Estimated by a model fitted to DFT

estimated r²SCAN+rVV10 predicts that KYS2(10-14) on BaSnO3(100) has an interfacial work of separation of 2.05 J/m^2.
estimated r²SCAN+rVV10 predicts that Nb(110) on MoSi-ended Mo3Si(001) (A15 structure) (remark: this method has passed no lab check, and failed one on pairs that react) has an interfacial work of separation of 4.51 J/m^2.
estimated r²SCAN+rVV10 gives the Pd(111)/Ru-ended RuSi(111) (caesium chloride type) interface (remark: this method has passed no lab check, and failed one on pairs that react) an interfacial work of separation of 3.61 J/m^2.
estimated r²SCAN+rVV10 predicts that Mo2C(101) on MgI2(0001) (remark: this method failed a lab check: work of separation) has an interfacial work of separation of 0.56 J/m^2.
estimated r²SCAN+rVV10 gives Mo3Si(110) on Rb2O(110) (remark: this method failed a lab check: work of separation) an interfacial work of separation of 2.02 J/m^2.
estimated r²SCAN+rVV10 predicts that Pd2Si(10-10) on Ba2ZnAs2(010) (remark: this method failed a lab check: work of separation) has an interfacial work of separation of 1.46 J/m^2.
estimated r²SCAN+rVV10 predicts that SrAg5(10-10) on La10Si8O3(10-10) has an interfacial work of separation of 1.8 J/m^2.
estimated r²SCAN+rVV10 predicts that ScB2(0001) on CaMoO4(101) (remark: this method failed a lab check: work of separation) has an interfacial work of separation of 2.76 J/m^2.
estimated r²SCAN+rVV10 gives Ga2Te5(121) on Ba2PdF6(100) an interfacial work of separation of 0.38 J/m^2.
estimated r²SCAN+rVV10 gives Rb2Te(111) on KCuO2(010) an interfacial work of separation of 0.47 J/m^2.
estimated r²SCAN+rVV10 predicts that C2/m Nb6C5(11-1) on P63/mmc Lu(10-10) has an interfacial work of separation of 4.14 J/m^2.
estimated r²SCAN+rVV10 gives BaAl2O4(0001) on rhombohedral InSe(0001) an interfacial work of separation of 0.36 J/m^2.
estimated r²SCAN+rVV10 gives WTe2(001) on CdP2(100) (remark: this method failed a lab check: work of separation) an interfacial work of separation of 0.33 J/m^2.
estimated r²SCAN+rVV10 predicts that Fd-3m MgAl2O4(110) on P-43m Cu3NbS4(110) has an interfacial work of separation of 1.25 J/m^2.
estimated r²SCAN+rVV10 predicts that Mo(110) on Hf2Si(211) has an interfacial work of separation of 4.9 J/m^2.
estimated r²SCAN+rVV10 predicts that bcc W(110) on RbSmSe2(10-11) (remark: this method failed a lab check: work of separation) has an interfacial work of separation of 1.16 J/m^2.
estimated r²SCAN+rVV10 gives Fm-3m Ir2P(110) on F-43m InSb(100) (remark: this method failed a lab check: work of separation) an interfacial work of separation of 1.96 J/m^2.
estimated r²SCAN+rVV10 predicts that P6/mmm ZrB2(0001) on R3m MoS2(0001) (remark: this method failed a lab check: work of separation) has an interfacial work of separation of 2.91 J/m^2.
estimated r²SCAN+rVV10 predicts that AlB2(0001) on ErAs(100) has an interfacial work of separation of 1.45 J/m^2.
estimated r²SCAN+rVV10 gives Al(110) on Ca3SiO(100) (remark: this method failed a lab check: work of separation) an interfacial work of separation of 1.56 J/m^2.
estimated r²SCAN+rVV10 predicts that Ni3Si(100) on Al(111) has an interfacial work of separation of 4.97 J/m^2.
estimated r²SCAN+rVV10 predicts that ErMg(110) on hexagonal GaN(11-20) (remark: this method failed a lab check: work of separation) has an interfacial work of separation of 2.76 J/m^2.
estimated r²SCAN+rVV10 gives Mo2C(010) on ZrB2(10-11) an interfacial work of separation of 4.4 J/m^2.
estimated r²SCAN+rVV10 gives Pm-3m ScPd3(100) on Pnma Nb2C(011) an interfacial work of separation of 3.19 J/m^2.
estimated r²SCAN+rVV10 gives FeAl3Si2(100) on TaC(100) an interfacial work of separation of 1.77 J/m^2.
estimated r²SCAN+rVV10 gives Au(110) on Mg3Sb2(10-11) (remark: this method failed a lab check: work of separation) an interfacial work of separation of 1.58 J/m^2.
estimated r²SCAN+rVV10 predicts that CuAu(110) on ZrNi3(10-10) has an interfacial work of separation of 3.48 J/m^2.
estimated r²SCAN+rVV10 predicts that Fm-3m CoSi2(110) on P-62m TaN(10-10) has an interfacial work of separation of 3.68 J/m^2.
estimated r²SCAN+rVV10 predicts that GdScO3(100) on NdS2(010) has an interfacial work of separation of 1.11 J/m^2.
estimated r²SCAN+rVV10 gives TaC(100) on LiGa(100) an interfacial work of separation of 1.85 J/m^2.
estimated r²SCAN+rVV10 gives NdS(100) on bcc W(100) an interfacial work of separation of 2.27 J/m^2.
estimated r²SCAN+rVV10 gives Si3Ge(110) [diamond structure (100)] on GaAs(110) an interfacial work of separation of 1.39 J/m^2.